Crystal  Theory  Remark  Mean coordination
glassy GeSiS (atomic ratio Ge:Si:S = 41:23:36)  ML-r2SCAN+rVV10  a learned potential made the glass  3.2